Machine-learning estimates, not calculations

According to ML-predicted r2SCAN+rVV10, Pnna GeAsSe(001) on F-43m ScNiSb(110) has a work of separation (WoS) of 0.93 J m-2.